Formula, Symmetry, System, Theory, Remark, Result
Zr, #191, isolated In solute atom, ML-r2SCAN meta-GGA, -, heat of solution from its element -0.85 eV
Cu₁₀SiGePd₅, #139, -, ML-r2SCAN meta-GGA, -, estimated band gap 0.00 eV
InAlAs₂ channel with an a-TiO₂ dielectric, -, -, ML-r²SCAN with hybrid band edges, a learned potential made the glass; this method failed a lab check, electron barrier 0.36 eV
Cs₂S(100) (Pnma) on a BaTiO₃(112̄0) (R3m) substrate, -, -, ML-r²SCAN+rVV10 with HSE06 band edges, -, valence offset (film less substrate) 2.50 eV
AlGaN₂(0001) with a La₃Sn₇ overlayer, -, -, ML-r2SCAN meta-GGA, -, interface energy 0.94 J/m²
"Ta₅Ge₃(110) (I4/mcm) on a SrO(100) (Fm3̄m) substrate, fit 2", -, -, ML-r²SCAN+rVV10 with HSE06 band edges, this method failed a lab check, electron barrier 0.53 eV
Ni8BiSbMo8As6, P-43m, -, ML-r2SCAN meta-GGA, -, energy of formation -0.18 eV per atom
LaNiGa₃, #65, -, ML-r2SCAN meta-GGA, -, estimated band gap 0.00 eV
Y2MgAl4TiO12, Pm, V on Ti's site, ML-r²SCAN with HSE06 band edges, further charges may be stable, transition level above valence band (0/-1) 3.58 eV
LaCu3, Cm, (010) surface, ML-RPBE, -, adsorption energy of H by RPBE -0.53 eV
F-43m AlP(110) on C2/m Lu2Si2O7(010), -, -, ML-r²SCAN+rVV10, this method failed a lab check, work of separation 1.23 J/m²
MoO₃, #2, "O self-interstitial, under the most favorable growth conditions for the defect", ML-r²SCAN with HSE06 band edges, further charges may be stable, formation energy with Fermi level in mid gap 2.41 eV
Fm-3m HfB12(111) on R-3c RhF3(0001), -, -, ML-r²SCAN+rVV10, this method failed a lab check, work of separation 3.64 J/m²
RbPbVO4, P212121, -, ML-r2SCAN meta-GGA, -, mean electron mass 5.2 electron masses
Be₃Al₆Ga₄O₁₇, #4, "neutral O vacancy, oxygen-rich environment", ML-r²SCAN+U, -, defect formation energy 5.39 eV
CoGe₄, #139, -, ML-r2SCAN meta-GGA, -, shear modulus 61 GPa
melt-quenched amorphous (MgO)₀.₈₇₄(Ga₂O₃)₀.₀₅₃(SnO₂)₀.₀₇₄, -, -, ML-r²SCAN+rVV10, a learned potential made the glass, Young's modulus 128 GPa
PdTiS₃, #12, antisite Pd on the Ti sublattice, ML-r²SCAN+rVV10 with HSE06 band edges, further charges may be stable, transition level above valence band (+1/0) 0.34 eV
BaMoBiNiO₆, #1, -, ML-r²SCAN+U, -, shear modulus 48.3 GPa
Ti3Ca on amorphous HfO2, -, -, ML-r2SCAN meta-GGA, a learned potential made the glass, unrelaxed work of separation 3.22 J/m²
Ag₃VTe₃S, #160, "S vacancy, under the most favorable growth conditions for the defect", ML-r²SCAN+rVV10 with HSE06 band edges, further charges may be stable, formation energy with Fermi level in mid gap 1.24 eV
Rb3Bi2SbTe6, Cmmm, -, ML-r²SCAN+rVV10, -, estimated band gap 0.89 eV
Mg(101̄0) (P6₃/mmc) on a RuGa₂(001) (Fddd) substrate, -, -, ML-r²SCAN+rVV10 with HSE06 band edges, this method failed a lab check, electron barrier 0.76 eV
Ag₂Al₂TeSe₃, #5, Sr at the Ag position, ML-HSE06 hybrid DFT, further charges may be stable, transition level above valence band (+1/0) 2.18 eV
(0001) Bi₂Ra₃Te₆ surface, #166, -, ML-r2SCAN meta-GGA, -, adsorption energy of S by r2SCAN 0.69 eV
Ca₄Nb₂O₉, #14, "N at the O position, under the most favorable growth conditions for the defect", ML-r²SCAN with HSE06 band edges, further charges may be stable, formation energy with Fermi level in mid gap 1.85 eV
melt-quenched amorphous Si₀.₆₅Y₀.₃₅O₁.₅₁₅N₀.₂₀₇, -, -, an ML model of a learned potential, -, density 3.45 g/cm³
melt-quenched amorphous (MgO)₀.₅₂₈(Al₂O₃)₀.₁₂₄(TiO₂)₀.₂₃₆(SiO₂)₀.₁₁₂, -, -, ML-r2SCAN meta-GGA, a learned potential made the glass, formation energy -3.01 eV/atom
(111) CaSc₂O₄ surface, #64, -, ML-r2SCAN meta-GGA, -, ionization potential 5.52 eV
FePt(101) (P4/mmm)/WN(0001) (P6̄m2), -, -, ML-r²SCAN+rVV10, this method failed a lab check, work of separation 5.63 J/m²
"interface of GaP₀.₁₂₅As₀.₈₇₅ with Si₀.₈₇₅Ge₀.₀₃₁₂₅Sn₀.₀₉₃₇₅, strained to Si₀.₂₅Ge₀.₇₅ (001)", -, -, ML-HSE06 + spin-orbit coupling, this method failed a lab check, electron barrier from the first layer into the second -0.46 eV